Calculated results with some random noise added

[approximate r2SCAN] bixbyite Sc2O3 (Ia-3), Fe_{i} migration, 1+ charge state, unpaired electrons: 3: migration energy (E_m) for three-dimensional transport = 1.52 eV
[approximate HSE06] 4H-SiC (P63mc), Ge_{i} migration, 2+ charge state: migration barrier within the (0 0 1) plane = 2.03 eV
[approximate r2SCAN] rhombohedral LiTaO3 (R3c), La_{i} migration, 3+ charge state: migration barrier within the (0 0 1) plane = 4.89 eV
[approximate HSE06] ZnSe (F-43m), Sn migration by the vacancy mechanism, zinc-blende, on Zn's site, paired with a vacancy of Zn, charge 0: migration energy (E_m) for three-dimensional transport = 1.56 eV